Surrogate-model predictions

Task: estimate the estimated HSE06 result for the nearest-neighbour pair of the O vacancy and substitutional Fe on the Si site in quartz (SiO2) [P3221] (remark: shallow levels aren't counted).
Answer: transition level below conduction band (+1/0) 3.89 eV

Task: estimate the ML-HSE06 result for the N vacancy immediately neighbouring one Be atom in an interstitial position in wurtzite AlN [P63mc] (remark: shallow levels aren't counted).
Answer: transition level below conduction band (+1/0) 1.62 eV

Task: estimate the ML-predicted HSE06 result for an extra C atom between lattice sites and one Si atom in place of a host Ga atom side by side in monoclinic Ga2O3 (remark: shallow levels aren't counted).
Answer: ε(+3/+2) measured down from the conduction band edge 2.05 eV

Task: estimate the ML-estimated HSE06 result for the Be_Hf-O_i complex in monoclinic HfO2 (remark: shallow levels aren't counted).
Answer: +1/0 level below the conduction band minimum 4.67 eV